Estimated by a model fitted to DFT

ZnCN2(100) covered by K3Sb(0001) by ML-r2SCAN+rVV10 → W_sep 1 J/m^2
Rb2PtCl6(110) covered by Nb5Se4(100) by ML-r2SCAN+rVV10 (remark: this method failed a lab check: work of separation) → W_sep 0.6 J/m^2